Learned estimates of DFT results for real and hypothetical materials:

CoAl(110) on YF3(111) (β-YF3 structure)
functional: ML-r2SCAN+rVV10 with HSE06 band edges
electron barrier: 3.85 eV

orthorhombic Hf2 Si3 Tc2 Zr1 in Pmm2
functional: ML-r2SCAN
bulk modulus: 187 GPa

orthorhombic ordered CaMg1.5Zn0.5CrN4 in Pmn2_1, at 300 K
functional: ML-r2SCAN
isotopically pure lattice thermal conductivity: 6.9 W/(m K)

orthorhombic Ga1 Pd1 Sr1 in Pbcm
functional: ML-r2SCAN
shear modulus: 22.8 GPa